Approximate values from a learned model for materials that may not exist (not simulated directly):

Within ML-r²SCAN+rVV10, Ba4Sb2Te (P3) is found to have a K_0 of 28.9 GPa.